Estimates, from a fitted model

# ML-estimated linear coefficient of thermal expansion [10⁻⁶/K]; ML-estimated volume per atom [Å³]; ML-estimated thermal conductivity [W/(m K)]
Fe0.94Cu0.06O | 12.8, 10.1, 5.1
Na0.99Fe0.07Ni0.93O2 | 12.6, 10.2, 5.9